Approximate values from a learned model for possibly hypothetical materials:

Calculations on double-layer WSe₂ with ML-r2SCAN+rVV10 (remark: this method failed a lab check) yield a work of adhesion of 0.350 J/m^2.

With ML-r2SCAN+rVV10 with HSE06 band edges, we obtain for a ScSi (001) (Cmcm) contact to LiF (100) (Fm3̄m) (remark: this method failed a lab check) an n-SBH of 4.55 eV.

Calculations on Ga₂MgO₄ (110) (Imma, no. 74) with ML-r²SCAN yield an ionization potential of 6.34 eV.

With ML-r2SCAN+rVV10, we obtain for a Sc₂S₃ (001) (Fddd)/ScAs (100) (Fm3̄m) junction (remark: this method failed a lab check) an interfacial work of separation of 0.89 J/m^2.

Calculations on CaTe2O5 (P21/c) with ML-r²SCAN (remark: without LO-TO splitting) yield a highest Γ-point phonon frequency of 808 cm^-1.

Calculations on amorphous Si–Y–O–N (29.3 at.% Si, 8.3 at.% Y, 44.9 at.% O and 17.5 at.% N) with ML-HSE (remark: a learned potential made the glass) yield a predicted bandgap with tail states of 4.65 eV.

With ML-GGA-PBEsol, we obtain for NiMg₂Nd₅Ge₂ (P2₁/m, no. 11) (remark: 4f levels left out) a predicted energy band gap of 0.00 eV.

With ML-r²SCAN, we obtain for LiRbCl₂ (P3₁21, no. 152) an electronic part of the relative permittivity at the r²SCAN level of 2.36.

Calculations on NiTa on amorphous HfSiO4 with ML-r²SCAN (remark: a learned potential made the glass; this method failed a lab check) yield an effective work function (EWF) of 4.26 eV.

With ML-r²SCAN, we obtain for PdGdSb₂ (101) (P4/nmm, no. 129) a work function Φ of 4.56 eV.

With an ML model of a dielectric-dependent hybrid+SOC, we obtain for the interface of LaScO₃ with Ba₀.₅Sr₀.₅Sn₀.₇₅Ge₀.₂₅O₃, coherently strained to (001)-oriented K₀.₅Ag₀.₅SbO₃ (remark: this method failed a lab check) a barrier height for holes going from LaScO₃ to Ba₀.₅Sr₀.₅Sn₀.₇₅Ge₀.₂₅O₃ of 0.55 eV.

With ML-r2SCAN+rVV10, we obtain for amorphous Si–B–Al–La–O–N (16.3 at.% Si, 9.5 at.% B, 7.1 at.% Al, 6.7 at.% La, 45.9 at.% O and 14.5 at.% N) (remark: a learned potential made the glass) a gravimetric density of 3.39 g cm⁻³.

Calculations on double-layer CaCl₂O₄ with ML-r2SCAN+rVV10 (remark: this method failed a lab check) yield a work of adhesion of 0.309 J/m^2.

With ML-r²SCAN, we obtain for Sn₂CaN₂ (101̄7) (R3̄m, no. 166) an ionization potential of 4.03 eV.

Calculations on amorphous In₂₉Si₆.₆Ga₃.₁O₆₁.₃ with ML-r2SCAN+rVV10 (remark: a learned potential made the glass) yield a ΔE_form of -2.03 eV/atom.

With ML-r²SCAN, we obtain for Pt₄Rh₃V₂ (C2/m, no. 12) an E_f of -0.42 eV/atom.

Calculations on a GeS (100) (Pnma)/GeO₂ (101̄1) (P3₁21) junction with ML-r2SCAN+rVV10 (remark: this method failed a lab check) yield an interfacial work of separation of 0.87 J/m^2.

Calculations on Ti₃SiC₂ on top of O-terminated diamond (100) with ML-r2SCAN with HSE06 band edges (remark: this method failed a lab check) yield an n-SBH of 3.66 eV.

With an ML model of the study of adsorption in HSE06+D4 (starting from r2SCAN's structures), we obtain for SnSc₂Y₂GeS (100) (C2/m, no. 12) an oxygen adsorption energy E_ads at the HSE06-D4 level of -2.26 eV.

With ML-r2SCAN+U, we obtain for Ti₂NaCs₃Cl₉ (R3̄m, no. 166) an E_f of -2.14 eV/atom.

Calculations on SiAg₂GeRu₈Rh₂W₂ (P4/mmm, no. 123) with ML-r²SCAN yield a bulk modulus K of 259 GPa.

Calculations on YAsO₄ (310) (P4/m, no. 83) with ML-r2SCAN+D4 yield an ionization potential of 7.42 eV.

With ML-r2SCAN+rVV10 with HSE06 band edges, we obtain for the ScAlO₃ (001) (Pnma)/HgSe (110) (Fm3̄m) heterojunction a barrier height for holes going from ScAlO₃ to HgSe of -1.90 eV.

With ML-r2SCAN+rVV10, we obtain for amorphous In₂₃Al₈.₃Sn₅.₁Zn₃.₂O₆₀.₄ (remark: a learned potential made the glass) a gravimetric density of 6.11 g cm⁻³.